ML-DFT-r2SCAN predicts that the Cu-Zn-Al compound Cu4ZnAl (P6/mmm, no. 191) has a resistivity at 300 K of 5.6 μΩ cm.
ML-DFT-r2SCAN gives the Mn-Pd-Pt compound MnPd5Pt2 (Pbam, no. 55) a resistivity at 300 K of 15.8 μΩ cm.
ML-DFT-r2SCAN gives Rh3PdIn4 (R-3m) a resistivity at 300 K of 14.7 μΩ cm.
ML-DFT-PBEsol gives Y4InSe3 (P-4m2) a resistivity at 300 K of 31.7 μΩ cm.
ML-DFT-r2SCAN predicts that YBeCr2Pt5Se5 (P3m1, no. 156) has a resistivity at 300 K of 91 μΩ cm.
ML-PBEsol with spin–orbit coupling predicts that TaMoPd (P4/nmm) has a resistivity at 300 K of 17.3 μΩ cm.
ML-DFT-r2SCAN gives GdHfGe (P4/nmm) a resistivity at 300 K of 48 μΩ cm.
ML-DFT-r2SCAN gives Sc8As4Se3 (C2/m, no. 12) a resistivity at 300 K of 44.6 μΩ cm.
ML-DFT-r2SCAN predicts that the Y-Tc-Ga compound Y2Tc3Ga (P6_3/mmc, no. 194) has a resistivity at 300 K of 49 μΩ cm.
ML-PBEsol with spin–orbit coupling predicts that Ti3Hg (Pm-3n) has a resistivity at 300 K of 44.8 μΩ cm.
ML-DFT-r2SCAN predicts that TaNiIr (C2/m) has a resistivity at 300 K of 34.3 μΩ cm.
ML-DFT-r2SCAN gives the Mn-Cu-Au-Zn compound MnCuAuZn (F-43m, no. 216) a resistivity at 300 K of 9.8 μΩ cm.
ML-DFT-r2SCAN gives the Cr-Cu-Ag-Mo compound CrCu7AgMo (R3m, no. 160) a resistivity at 300 K of 27.4 μΩ cm.
ML-PBEsol with spin–orbit coupling gives V5SnP (P4/mmm) a resistivity at 300 K of 102 μΩ cm.
ML-DFT-r2SCAN predicts that Li2Pd2H5 (lithium palladium hydride) (Cmce, no. 64) has a resistivity at 300 K of 12.1 μΩ cm.
ML-DFT-r2SCAN predicts that Zr3VNbBeB9 (P3m1, no. 156) has a resistivity at 300 K of 10.6 μΩ cm.
ML-DFT-r2SCAN predicts that Zr6CoRh (I4/mmm) has a resistivity at 300 K of 42.8 μΩ cm.
ML-DFT-r2SCAN gives the Fe-Ru compound Fe7Ru (I4/mmm, no. 139) a resistivity at 300 K of 18.1 μΩ cm.
ML-DFT-r2SCAN gives HfCu11Si6Rh (Cmcm) a resistivity at 300 K of 30.0 μΩ cm.
ML-DFT-r2SCAN gives the Lu-Mg-Co-Ni compound Lu3Mg2Co8Ni (Pmmm, no. 47) a resistivity at 300 K of 29.1 μΩ cm.
ML-DFT-r2SCAN gives ZnAuN (zinc gold nitride) (F-43m, no. 216) a resistivity at 300 K of 41.5 μΩ cm.
ML-DFT-r2SCAN predicts that Er2Si4NiPt (Cmcm) has a resistivity at 300 K of 25.2 μΩ cm.
ML-DFT-r2SCAN predicts that Lu5Ge3C (Pmmn, no. 59) has a resistivity at 300 K of 118 μΩ cm.
ML-DFT-r2SCAN predicts that TaIrB (tantalum iridium boride) (Pnma, no. 62) has a resistivity at 300 K of 76 μΩ cm.